All values below are estimates from a machine-learned model of what the named method would give, not calculations or measurements. Some random noise has been added.

The ML-estimated HSE06 value of the pairing energy (isolated neutral defects minus neutral pair, positive if bound) for the 1NN complex of Pd substituting for Zr with an interstitial Sc atom in Hf0.5Zr0.5O2 in hafnia's polar orthorhombic form, with Hf and Zr in alternate (001) planes is 7.33 eV.
Next is substitutional Li on the Y site directly beside the Ti interstitial in bixbyite Y2O3, where ML-estimated HSE06 puts the neutral-pair binding energy at 8.27 eV.
Our ML-estimated HSE06 estimate of the neutral-state binding energy for the Te-on-O substitution and one Mn atom in an interstitial position in adjacent positions in the orthorhombic Si2N2O lattice is 0.1 eV.
Applied to one C atom in place of a host Hf atom in the first coordination shell of a single In atom replacing Hf in polar orthorhombic HfO2, ML-estimated HSE06 gives the binding energy (cost of moving the two defects far apart, all species neutral) as about 1.4 eV.
What does ML-estimated HSE06 give for the neutral binding energy (referenced to the two isolated neutral defects, positive if pairing is favoured) of a defect pair in rock-salt MgO with Ba substituting for Mg next to one C atom in place of a host O atom? about 0.9 eV.
The short answer is that the ML-estimated HSE06 neutral binding energy (referenced to the two isolated neutral defects, positive if pairing is favoured) for the nearest-neighbour pair of N at a site normally held by O and one Cl atom in an interstitial position in LaAlO3 (R-3c) is about 0.8 eV.
Based on ML-estimated HSE06, the neutral binding energy (referenced to the two isolated neutral defects, positive if pairing is favoured) for H substituting for C adjacent to Au at a site normally held by Si in 3C-SiC is estimated at about 3.2 eV.
Here the pairing energy (isolated neutral defects minus neutral pair, positive if bound) for P at a site normally held by Sn immediately neighbouring a single S interstitial in SnO2 is given by ML-estimated HSE06 as 2.86 eV.
The ML-estimated HSE06 data give the pair binding energy (neutral charge states, negative if unbound) for one Na atom in an interstitial position with the B_i defect as its nearest neighbour in La2O3 as about 1.5 eV.
For a complex of Zn on the C sublattice and the Zr_i defect at nearest-neighbour separation in diamond, we find the ML-estimated HSE06 binding energy (drop in energy from two distant neutral defects to one neutral pair) to be about 6.9 eV.
